At the ML-r²SCAN+rVV10 level, glassy SrSiNH (atomic ratio Sr:Si:N:H = 51:6:35:8, ρ = 2.475 g/cm³) (remark: a learned potential made the glass) shows an elastic modulus (E) of 52.1 GPa. According to ML-r2SCAN meta-GGA, glassy Si₃₁.₄Al₄.₇O₅₁.₇N₁₂.₁ (remark: a learned potential made the glass) has a static relative permittivity of 4.99.